Estimates, from a fitted model

# ML-estimated volume per atom [Å³ per atom]; ML-estimated bulk modulus [GPa]; ML-estimated Debye temperature [K]
intermetallic TaMo, 16.6 230 323
PrB3C15N9F15, 15.0 12 220
Li2O2Y, 10.9 90 577
Hf54Ru17, 19.8 140 231
Pd0.9Pt0.1Se2O8, 14.0 28 284
Cd2Ge3I4Cl6, 30 20 150
cesium metazirconate (Cs2ZrO3) (Pnma, #62), 22 45 230
RbK2BO3, 17.5 38 271
GaAs2I9, 41 10 111
LiHoO2, 12.9 110 423
CoAlCCl4O, 24 14 202
lithium europium zinc fluoride (LiEuZnF6), 12.2 70 350
HgP2H2F14, 12.9 14 186
K4Sn3, 40 15 158
C8Se2S4I6N3Cl, 25 10 140
cesium beryllium chloride (Cs3Be7Cl17), 26 13 194
gadolinium magnesium silicide (Gd4Mg20Si11), 21 59 463
Pr3TlBi6O12F4, 16.0 77 266
calcium lanthanum cobalt oxide (Ca1.27La0.73CoO4), 12.3 130 454
CrSiBr6H8O4, 16.9 14 193
CsHoH2C2TeO9, 13.8 38 263
copper zinc oxide (Cu0.05Zn0.95O), 11.9 140 415
Ba2CaC6I6O6, 26 15 152
zirconium nickel sulfide (Zr3NiS) (Cmcm, #63), 18.1 130 320
cobalt aluminum oxide (Co3AlO), 10.6 190 418
OEu2Sn3, 26 51 205
Sr3Co8Ge3, 17.0 74 286
Ge2Te3, 31 24 149
BPb, 18.5 58 199
rubidium potassium chromium oxide (RbKCrO4), 18.0 26 255
La4SiO8 (Pmc2_1, #26), 15.3 120 393
PtH6C2O, 9.5 18 236